Learned estimates of DFT results for possibly hypothetical materials (not calculations).

With ML-r2SCAN+rVV10, we obtain for a-Si–C–N–O (10 at.% Si, 70 at.% C, 15 at.% N and 5 at.% O, 3.003 g/cm3) (remark: a learned potential made the glass) a Young's modulus of 425 GPa.
Calculations on Cr15Ge (Cmmm) with ML-r2SCAN yield a bulk modulus of 104 GPa.
Calculations on β-Al0.25In0.5Ga1.25O3/β-Al1.5In0.25Ga0.25O3, pseudomorphic on β-Al0.75In0.5Ga0.75O3(010) with an ML model of a dielectric-dependent hybrid + SOC (remark: this method failed a lab check) yield a hole barrier from the first layer into the second of 0.3 eV.
With ML-r2SCAN on a learned potential's paths, we obtain for Cr migration by the vacancy mechanism in Cr6Fe2Pd4Au5 (P312) (path: the easiest) a migration barrier of 1.2 eV.
With ML-r2SCAN, we obtain for RuCo6P4 (I4mm) a bulk modulus of 237 GPa.
Calculations on CoZrO3 (R3c) with ML-r2SCAN yield a bulk modulus of 183 GPa.
With ML-r2SCAN+rVV10 with HSE06 band edges, we obtain for zinc-blende ZnTe(110) on a tetragonal BaSrTi2O6(110) [perovskite (100)] substrate a valence offset (film less substrate) of 2.5 eV.
Calculations on amorphous Ga–In alloy (66 at.% Ga and 34 at.% In) with ML-r2SCAN with HSE06's shift (remark: a learned potential made the glass; this method failed a lab check) yield an estimated Tauc gap of 0.9 eV.
Calculations on the (1-12) surface of Ti6ZnO (P-1) with ML-r2SCAN yield a surface energy of 2.0 J/m2.
Calculations on BeSiO3 (R-3c) with ML-r2SCAN yield a formation energy of -2.7 eV/atom.
Calculations on a magnesium dopant on an indium site in K6Na3InAs4 (P6_3/mmc) with ML-r2SCAN+rVV10 with HSE06 band edges (remark: further charges may be stable) yield a transition level above valence band (+1/0) of 0.2 eV.
With ML-r2SCAN, we obtain for a (110)-oriented surface of Y6Tm2MnSe7S6 (Cmc2_1) a surface energy of 0.7 J/m2.
Calculations on CuBiS2 (P3m1) with ML-r2SCAN+rVV10 yield a bulk modulus of 74 GPa.
Calculations on a (100)-oriented surface of V2Ti6O13 (C2/m) (from the bulk band edges) with ML-HSE06 yield an ionization potential of 4.1 eV.
With ML-r2SCAN with HSE06 band edges, we obtain for a nitrogen dopant on a silicon site in CoSiTe (P2_1/c) (at the defect's most favorable μ limit) (remark: further charges may be stable) a formation energy with Fermi level in mid gap of 4.6 eV.
With ML-r2SCAN+U, we obtain for MnPo2O5 (Pbcn) a mean linear thermal expansion at 300 K of 8 ppm/K.
With ML-r2SCAN with hybrid band edges, we obtain for amorphous BeZrO3 on GaN (remark: a learned potential made the glass; this method failed a lab check) an electron barrier of 1.8 eV.
Calculations on Na4MoO5 (P21/c) with ML-r2SCAN yield a static dielectric constant of 10.
With ML-HSE06, we obtain for a neutral missing oxygen atom in C7H5MnNO5 (P2_1/c) (O-rich chemical potentials) a formation energy of 3.7 eV.
With ML-r2SCAN, we obtain for CaSmPt2 (Amm2) a shear modulus of 33 GPa.
With ML-r2SCAN+rVV10, we obtain for KAlO2 (C2/c) a shear modulus of 35 GPa.
Calculations on Cs6U5O12(PO4)4 (P-1) with ML-r2SCAN yield a hole mass of 19 m_e.
With ML-r2SCAN+rVV10, we obtain for hexagonal Ru(10-11) covered by α-Ta(110) (remark: this method failed a lab check) a work of separation of 6.2 J/m².
Calculations on P4/nmm SnO(001) on P3221 SiO2(10-10) with ML-r2SCAN+rVV10 with HSE06 band edges yield a valence offset (film less substrate) of 4.4 eV.